Surrogate-model predictions

Ni in interstitial configuration in the +1 charge state in zinc-blende AlAs was studied in ML-predicted r2SCAN, where its migration barrier equals 0.33 eV.
Within surrogate r2SCAN, Ag on interstitial sites with charge +1 in C (space group Fd-3m) (diamond-cubic) is found to have a rate-limiting migration barrier of 2.5 eV.
Within ML-predicted r2SCAN, Mn migration by the interstitial mechanism in MgO (space group Fm-3m) (rock-salt, charge +3) is found to have a hopping barrier for long-range diffusion of 0.95 eV.
Diffusing Zr interstitials, q = +4 in SiO2 (space group P3221) (α-quartz) was studied in surrogate r2SCAN, where its energy barrier for diffusion (excluding formation) equals 1.01 eV.
Within estimated r2SCAN, interstitially diffusing Re, q = +2 in SiC (3C) is found to have a migration energy of 2.02 eV.
The -6 state of Cu on the Ge site paired with a Ge vacancy in rutile GeO2 was studied in ML-r2SCAN, where its migration energy equals 2.3 eV.
Within ML-HSE06, Mn interstitial, q = 0 in GaAs (space group F-43m) (zinc-blende) is found to have a migration enthalpy of 0.41 eV.
Within estimated r2SCAN, the interstitial Bi atom with charge +1 in Al2O3 (θ-phase) is found to have a migration energy of 0.61 eV.
Within surrogate r2SCAN, Pt_Nb–V_Nb pair in Nb (bcc) is found to have an energy barrier for diffusion (excluding formation) of 1.4 eV.
Pd in interstitial configuration in charge state +3 in ZnO (space group P63mc) (wurtzite) was studied in surrogate HSE06, where its diffusion barrier equals 0.98 eV.
Interstitial Au carrying total charge +1 in HfO2 (polar orthorhombic) was studied in surrogate HSE06, where its kinetic barrier to long-range diffusion equals 1.3 eV.
Mobile interstitial W [+4] in LiTaO3 (rhombohedral) was studied in ML-predicted r2SCAN, where its migration barrier equals 2.97 eV.